Surrogate-model predictions

[ML-estimated HSE06 hybrid DFT] θ-Al2O3 (space group C2/m), N on O's site next to interstitial Na: binding energy (positive if they attract) (Fermi level at the conduction band's bottom) = 0.44 eV
[ML-predicted HSE06 hybrid DFT] baddeleyite-type HfO2, Sc–Mn complex (Sc_Hf–Mn_i) (remark: shallow levels aren't counted): transition level above valence band (+4/+3) = 0.94 eV
[estimated HSE06 hybrid DFT] 3C-SiC (space group No. 216), Mn_i migration, neutral: migration barrier = 1.9 eV